NaW2O5(AsO4) [P212121, orthorhombic]
functional: ML-r²SCANh
remark: without LO-TO splitting
maximum zone-center phonon frequency (no LO-TO splitting): 1090 1/cm

tetragonal AlInP2 (001) [zincblende (100)]/orthorhombic GeAsSe (001) interface
functional: ML-r²SCAN+rVV10
remark: this method failed a lab check
work of separation per unit area: 0.44 J m⁻²